Surrogate-model predictions

The Sn_Hf-Fe_Hf complex in baddeleyite-type hafnium dioxide was studied in ML-estimated hybrid DFT (HSE06) (remark: shallow levels aren't counted), where its (2+/+) CTL below the CBM equals 5.63 eV.